{"compound": "Ba3Mg3Ag6Hg2P10", "space_group": "#164", "method": "ML-r2SCAN+rVV10", "zero point energy [meV/atom]": 31}
{"compound": "Ba3In2Se6", "space_group": "Pna21", "method": "ML-r2SCAN + spin-orbit coupling", "valence spin splitting coefficient α [eV Å]": 0.087}
{"compound": "Mn4B", "space_group": "#87", "method": "ML-r2SCAN meta-GGA", "interband ε2 (1 eV)": 33}
{"compound": "SbP2O7", "space_group": "#25", "method": "ML-r2SCAN meta-GGA", "universal anisotropy index": 1.7}
{"compound": "ZnNiAs2O7", "space_group": "P2221", "system": "at 300 K", "method": "ML-r2SCAN+U", "lattice thermal diffusivity [mm²/s]": 1.1}
{"compound": "BaRu2As2", "space_group": "#139", "method": "ML-r2SCAN meta-GGA", "interband ε2 (1 eV)": 13}
{"compound": "CaZn6Al", "space_group": "#123", "method": "ML-r2SCAN meta-GGA", "plasmonic quality −ε1/ε2 at 633 nm": 1.1}
{"compound": "Cs3Na2AgAu4I10", "space_group": "#13", "method": "ML-r2SCAN + spin-orbit coupling", "r2SCAN gap with the coupling [eV]": 2.4}